Surrogate-model predictions

wurtzite GaN, vacancy of Ga next to a vacancy of Ga | ML-estimated HSE06 | energy lowering upon pairing, v_Ga(-1) + v_Ga(0) → v_Ga–v_Ga(-1) 1.04 eV
α-quartz SiO2 (space group P3221), Ag on Si's site next to As on Si's site | ML-HSE06 | defect-pair binding energy for Ag_Si(-3) + As_Si(-1) → Ag_Si–As_Si(-4) -1.29 eV
α-quartz GeO2 (space group P3121), extra, interstitial H atom next to a K interstitial | surrogate HSE06 | binding energy for H_i(+1) + K_i(+1) → H_i–K_i(+2) -0.5 eV
zinc-blende SiGe (space group F-43m), nearest-neighbor pair of a H interstitial and In replacing a Ge atom, an ordered alloy | estimated HSE06 (remark: shallow levels aren't counted) | ε(0/-2) measured down from the conduction band edge 0.11 eV
4H-SiC, fluorine atom occupying a carbon site next to platinum on the silicon site | surrogate HSE06 (remark: shallow levels aren't counted) | (-1/-2) level measured from the valence band maximum 2.92 eV
zinc-blende GaAs, Cl substituting for As paired with N at a site normally held by As at nearest-neighbour distance | estimated HSE06 (remark: shallow levels aren't counted) | +1/0 ionization level above the VBM 0.91 eV
antiferrodistortive SrTiO3, Ga on Sr's site next to Li on Ti's site | ML-predicted HSE06 | complex binding energy for total charge -4 -0.03 eV
rutile SnO2, complex of N substituting for O and Te substituting for O at nearest-neighbour separation | ML-HSE06 | binding energy associated with N_O(+3) + Te_O(+2) → N_O–Te_O(+5) 1 eV